Rough figures, taken from calculations and perturbed at random.

At the approximate HSE06 hybrid DFT level, the pairing energy (positive = bound) for neutral defects for the germanium-sulfur pair (Ge(Al)–S(N)) in wurtzite AlN is 2.27 eV.
Checked the approximate HSE06 hybrid DFT pairing energy (positive = bound) for EF at midgap for the germanium-magnesium pair (Ge(Zr)–Mg(Zr)) in monoclinic ZrO2 (P2_1/c, No. 14) and got 0.05 eV.
Entry for the lanthanum-lanthanum pair (La(Hf)–La(Zr)) in HfZrO4 (Pc, No. 7, modeled as an ordered alloy): approximate HSE06 hybrid DFT pairing energy (positive = bound) for neutral defects = about 0.76 eV.
Evaluating the E(solute at interface) − E(solute in bulk AlAs) for interstitial F at the AlAs/GaAs(001) interface (0.78×10¹⁴/cm²) with approximate r2SCAN meta-GGA gives -0.14 eV.
With the approximate r2SCAN+rVV10 with HSE06 band edges functional, the CBM of ZnTe relative to MgSiAs2 for F-43m ZnTe(100) on I-42d MgSiAs2(101) works out to about 0.62 eV.
The approximate r2SCAN meta-GGA value of the lowest calculated energy vs. the NN pair (charge 0, separation 4.37 Å) for the magnesium-silicon pair (Mg(Al)–Si(Al)) in 2H-AlN is about 0.2 eV.
Density functional theory with approximate r2SCAN+rVV10 with HSE06 band edges puts the VBM of AlN relative to HfSe2 for hexagonal AlN (10-10)/trigonal HfSe2 (0001) at about -1.26 eV.
